Estimated by a model fitted to DFT

Crystal, Theory, Ideal work of separation (W_sep) [J m-2]
P6/mmm TaB₂(101̄1) on a Cmcm FeAl₆(100) substrate, estimated r²SCAN+rVV10, 2.44
Pm3̄m NdZn(111) on a Pm3̄m NdCd(111) substrate, estimated r²SCAN+rVV10, 2.8
Pm3̄m Ti₃AlC(100) on a R3̄m PtCoO₂(0001) substrate, estimated r²SCAN+rVV10, 6.38
P6₃22 Ni₃N(0001) on a P6₃/mmc Nb₂AlC(0001) substrate, estimated r²SCAN+rVV10, 5.53